Q: What does ML-r2SCAN+rVV10 give for K2CdSbS4H (01-1) in P-1 (from the bulk band edges)?
A: The ionization energy is 5.02 eV.

Q: What does ML-DFT-HSE06 give for the (101) surface of CaSnGeO5 in C2/c (from the bulk band edges)?
A: The ionization energy is 8.19 eV.

Q: What does ML-DFT-HSE06 give for Ca2CuO3 (20-1) in C2/m (from the bulk band edges)?
A: The ionization energy is 4.35 eV.

Task: estimate the ML-DFT-HSE06 result for Cd2Sr3BaO8 (101) in C2 (from the bulk band edges).
Answer: ionization energy 4.62 eV

Q: What does ML-DFT-HSE06 give for CdRbCl3 (211) in Pm-3m (from the bulk band edges)?
A: The ionization energy is 8.05 eV.

Q: What does ML-r2SCAN+rVV10 give for ZnMg2S3 (001) in Pnma (from the bulk band edges)?
A: The ionization energy is 6.59 eV.

Q: What does ML-DFT-HSE06 give for PaBr4 (116) in I41/amd (from the bulk band edges)?
A: The ionization energy is 6.85 eV.

Q: What does ML-DFT-HSE06 give for C8H7YO9 (01-2) in P-1 (from the bulk band edges)?
A: The ionization energy is 7.42 eV.